We used a machine-learned model to estimate what the named method would give for every value below; these are not calculations or measurements. Some random noise has been added.

Next is an interstitial scandium atom at the boundary between Ge(001) and a film of Zn (hcp) (remark: an idealized interface), where estimated DFT-r2SCAN puts the segregation energy (negative when the best interface site is more stable than a site inside the semiconductor) at about -2.4 eV.
Estimated DFT-r2SCAN puts the best-site segregation energy (interface minus semiconductor interior) for an extra chromium atom between lattice sites at the interface that SiGe(001) forms with NiGe (MnP type) (remark: an idealized interface) at about -1.64 eV.
Next is an extra hafnium atom between lattice sites at the AuZn/Ge(001) interface (remark: an idealized interface), where estimated DFT-r2SCAN puts the interfacial dopant segregation energy at -2.3 eV.
The entry for the boron interstitial at the interface between amorphous Zr₀.₉Al₀.₁O₁.₉₅ and Si(001) (remark: an idealized interface; a learned potential made the glass) records the estimated DFT-r2SCAN interface segregation energy (referenced to the dopant inside the semiconductor, negative if the best interface site attracts it) as -2.7 eV.
The estimated DFT-r2SCAN number for the minimum segregation energy (interface minus semiconductor interior, at the most favourable site) of substitutional selenium on the Si site at the Si(001) face beneath a layer of amorphous In₀.₈Nb₀.₂O₁.₇ (remark: an idealized interface; a learned potential made the glass) is about -1.7 eV.
Density functional theory with estimated DFT-r2SCAN puts the dopant segregation energy (best interface site relative to the semiconductor interior, negative if the interface is preferred) for a single gold interstitial at the boundary between Si(110) and a film of Y (remark: an idealized interface) at about -3.51 eV.
Going by estimated DFT-r2SCAN, the interface segregation energy (referenced to the dopant inside the semiconductor, negative if the best interface site attracts it) for an interstitial cobalt atom at the junction of amorphous La₂O₃ and Si(001) (remark: an idealized interface; a learned potential made the glass) should be 0.2 eV.
The predicted solute segregation energy (energy with the dopant at its preferred interface site less that with it in the semiconductor) for magnesium on the Si sublattice in the interfacial region of Er₅Si₃/Si(111) (remark: an idealized interface), using estimated DFT-r2SCAN, is -2.7 eV.
The predicted segregation energy (dopant energy at the best interface site minus that inside the semiconductor) for an interstitial vanadium atom at the buried interface of ZrNi₃-covered Si(001) (remark: an idealized interface), using estimated DFT-r2SCAN, is -1.8 eV.
Based on estimated DFT-r2SCAN, the interface segregation energy for an interface between Lu (hcp) and Si(110) containing phosphorus on a host lattice site (remark: an idealized interface) is estimated at -1.34 eV.
